A fitted model's guesses for materials that may not exist (not simulated directly).

[ML-r2SCAN] ScYAl2 (Fm-3m, cubic): reflectance (550 nm) = 60.8 %
[ML-r²SCAN+rVV10 and r²SCAN] NaLa4GaS8 (I-4, tetragonal): hole polaron mass = 1.62 m_e
[ML-r2SCAN] Ni8SbAsPd (P-1, triclinic): Young's modulus = 162 GPa
[ML-r2SCAN] Ba2As2O5 (P21/c, monoclinic): distance to the next conduction band = 0.09 eV
[ML-r2SCAN] Ca3Ru2Ge7 (R3m, rhombohedral): permittivity at 633 nm (ε2) = 16.3
[ML-r2SCAN] Y6MgPd5 (Cmmm): interband ε2 (1.25 eV) = 13.3
[ML-r²SCAN+rVV10] Ta3Al2O (P4132): cohesive energy = 6.84 eV/atom
[ML-r²SCAN+rVV10 and r²SCAN] ordered AlSb0.8P0.2 (I-4, tetragonal): elastic constant (C13) = 44 GPa
[ML-r2SCAN] AgMgGaF6 (P-31c), at 300 K: median lifetime (heat carriers) = 3.89 ps
[ML-r²SCAN+rVV10 and r²SCAN] Ba2HgAs2 (Cmc21, orthorhombic): largest longitudinal d = 14.6 pC/N
[ML-r2SCAN] Ca12B6Ga (Fdd2, orthorhombic): states at the Fermi level = 0.513 per eV per atom
[ML-r2SCAN] W3Ni4Pt2 (Immm): reflectance (450 nm) = 60.5 %